Surrogate-model predictions

| compound | system | theory | result |
|---|---|---|---|
| rutile SnO2 | Be on Sn's site next to Ge on Sn's site | surrogate HSE06 | pair binding energy at total charge +2 0.47 eV |
| rhombohedral YOF | Mn_Y-V_Y pair carrying total charge -2 | ML-predicted r2SCAN | activation energy for migration 3.01 eV |